hexagonal ZnNb$_{4}$C$_{3}$ (#194), V$_{\mathrm{C}}$ migration, path: the easiest by ML-r²SCAN on a learned potential's paths => activation energy for migration 3.19 eV